Surrogate-model predictions

Crystal; Functional; Remark; Work of separation [J/m²]
ZnGa₂O₄(100)/NaBr(100) junction; ML-estimated r2SCAN+rVV10; -; 0.8
Pd(001)–scheelite-type HfGeO₄(112) interface; ML-estimated r2SCAN+rVV10; this method failed a lab check: a work of adhesion's change between two substrates; 1.7
Ni(111)–C40-type NbSi₂(0001) interface; ML-estimated r2SCAN+rVV10; this method has passed no lab check, and failed one on pairs that react; 4.5
SrPd₅(101̄0)/TiW(111) [bcc (111)] junction; ML-estimated r2SCAN+rVV10; -; 5.4